Throughout this document, values are a machine-learned model's estimates of what the named functional would produce, not calculations or measurements. Some random noise has been added.

According to surrogate r2SCAN, the segregation energy (dopant energy at the best interface site minus that inside the semiconductor) for aluminum at an interstitial site at the interface of La₂Ni₃ on Ge (110) (remark: an idealized interface) equals -3.2 eV.
The interface segregation energy (referenced to the dopant inside the semiconductor, negative if the best interface site attracts it) obtained with surrogate r2SCAN for substitutional nitrogen at the plane of contact between a-Ta₀.₇Ga₀.₃O₂.₂ and Si (100) (remark: an idealized interface; a learned potential made the glass) is -1.8 eV.
With exchange and correlation described by surrogate r2SCAN, the minimum segregation energy (interface minus semiconductor interior, at the most favourable site) for an interstitial boron atom at the boundary between Ge (111) and a film of PtSi (remark: an idealized interface) is about -2.57 eV.
In surrogate r2SCAN, the dopant segregation energy associated with substitutional phosphorus at the interface of Ge (111) with an overlayer of Ca₅Si₃ (remark: an idealized interface) is -1.1 eV.
The surrogate r2SCAN functional places the bulk-to-interface transfer energy (dopant energy at the best interface site minus that in the semiconductor) for beryllium on the Ge sublattice at the boundary between Ge (111) and a film of YPt₃ (remark: an idealized interface) at -0.6 eV.
Using surrogate r2SCAN, we find that the segregation energy (best interface site versus semiconductor bulk, negative values favour pile-up) for an extra fluorine atom between lattice sites at the buried interface of ScP-covered Si (100) (remark: an idealized interface) is -2.7 eV.
The table lists the surrogate r2SCAN dopant segregation energy for an interstitial nickel atom at the plane of contact between V₃Ge and Si (111) (remark: an idealized interface) as about -2.26 eV.
In this work, the dopant segregation energy (positive if the dopant prefers the semiconductor interior to every interface site) for a substitutional bismuth atom at the interface of TiSi (FeB type) on Ge (111) (remark: an idealized interface) at the surrogate r2SCAN level is about -1.23 eV.
The short answer is that the surrogate r2SCAN solute segregation energy (energy with the dopant at its preferred interface site less that with it in the semiconductor) for the TaPd₂ (relaxed from COD 1523675)/Ge (110) interface with a substitutional zinc atom (remark: an idealized interface) is -1.5 eV.
The solute segregation energy (energy with the dopant at its preferred interface site less that with it in the semiconductor) obtained with surrogate r2SCAN for an interface between Na and Si (110) containing phosphorus on the Si sublattice (remark: an idealized interface) is about -1.7 eV.
Density functional theory with surrogate r2SCAN puts the minimum segregation energy (interface minus semiconductor interior, at the most favourable site) for the W_i defect at the buried interface of TiOs-covered Si (111) (remark: an idealized interface) at -2.32 eV.
Entry for interstitial palladium at an interface site in the Ir/SiGe (110) stack (remark: an idealized interface): surrogate r2SCAN interfacial dopant segregation energy = -1.61 eV.
The short answer is that the surrogate r2SCAN segregation energy (final minus initial energy as the dopant leaves the semiconductor interior for the best interface site) for the Au_i defect placed at the Hf₅Ge₃-on-Si (100) interface (remark: an idealized interface) is -3.3 eV.
For reference, the surrogate r2SCAN bulk-to-interface transfer energy (dopant energy at the best interface site minus that in the semiconductor) for one scandium atom in an interstitial position at the buried interface of TaB₂-covered SiGe (110) (remark: an idealized interface) is -2.3 eV.
System: the hydrogen interstitial sitting between the ScNiSi (relaxed from COD 1523283) film and the Si (100) surface (remark: an idealized interface); functional: surrogate r2SCAN; segregation energy (best interface site versus semiconductor bulk, negative values favour pile-up): -1.2 eV.
The value we adopt for the surrogate r2SCAN solute segregation energy (energy with the dopant at its preferred interface site less that with it in the semiconductor) of the gold interstitial at the interface of Ge (111) with an overlayer of PtGa₂ (fluorite type) (remark: an idealized interface) is -2.03 eV.
If surrogate r2SCAN is used for the manganese interstitial at the buried interface of BaSi₆-covered Si (100) (remark: an idealized interface), the resulting best-site segregation energy is about -0.6 eV.
